## CaTeO₂F₂ (Cmcm)
ML-HSE06 hybrid DFT results
predicted energy gap: 5.6 eV

## LiHg₃SbO₆ (R3̄c)
ML-r2SCAN meta-GGA results
static relative permittivity: 12

## palladium(111)/barium sulfate (100) interface
ML-r2SCAN+rVV10 results
remark: this method failed a lab check
work of separation W_sep: 0.6 J/m^2

## cubic scandium monoselenide (100) covered by face-centered cubic lead(100), coincidence cell 2
ML-r2SCAN+rVV10 results
remark: this method failed a lab check
work of separation W_sep: 0.8 J/m^2

## BaSr₃Pt (I4mm), Pt diffusion via vacancies, path: the easiest
ML-r2SCAN on a learned potential's paths results
barrier height for migration: 1.7 eV

## Fe₂Mg₅ (P4/mbm)
ML-r2SCAN+rVV10 results
ΔE_f: 0.1 eV per atom

## AuInS₂ (R3̄m), (112̄0) face, from the bulk band edges
ML-r2SCAN meta-GGA results
ionization potential (IP): 5.7 eV

## In₀.₃₁₂₅Al₀.₆₈₇₅As₀.₁₈₇₅P₀.₈₁₂₅/Si₁₋ₓGeₓ (x = 0.875) interface, coherently strained to (110)-oriented Ge
ML-HSE06+SOC results
remark: this method failed a lab check
conduction-band offset (Si₀.₁₂₅Ge₀.₈₇₅ minus In₀.₃₁₂₅Al₀.₆₈₇₅As₀.₁₈₇₅P₀.₈₁₂₅): -0.1 eV

## Cu3VSe4 (P-43m), interstitial H
ML-r2SCAN with HSE06 band edges results
remark: further charges may be stable
(0/1−) defect level above the top of the valence band: 1.2 eV

## N₃SeS₄Cl₅ (P2₁/c)
ML-r2SCAN+rVV10 results
modulus of rigidity (G): 6 GPa

## NbCrP (Pnma), neutral Cr vacancy, under chromium-rich conditions
ML-r2SCAN meta-GGA results
E_f: 0.9 eV

## amorphous Ta₀.₉₂Y₀.₀₈O₂.₄₂
ML-r2SCAN+rVV10 results
remark: a learned potential made the glass
mass per unit volume: 7.4 g/cm^3

## Ba3Pt7Ag8 (P-62m), (30-32) surface
ML-r2SCAN meta-GGA results
specific surface energy: 1.1 J/m^2

## LaSn₃N₅ (P2₁2₁2₁)
ML-HSE06 hybrid DFT results
high-frequency dielectric constant: 6.7

## K₆Nb₃TlAg₂O₁₂ (I4̄2m)
ML-r2SCAN meta-GGA results
m_h*: 2.6 m_e

## BaHfₓGe₁₋ₓO₃ (x = 0.5)/BaZrₓGe₁₋ₓO₃ (x = 0.5) interface, coherently strained to (001)-oriented NdScO₃
an ML model of a dielectric-dependent hybrid+SOC results
remark: this method failed a lab check
valence-band offset (BaHf₀.₅Ge₀.₅O₃ minus BaZr₀.₅Ge₀.₅O₃): -0.1 eV